Neural-network predictions for real and hypothetical materials

With ML-DFT-r2SCAN, we obtain for NbNi₈RhPt₂ (P4/mmm) a smallest principal Drude plasma energy ħω_p of 3.4 eV.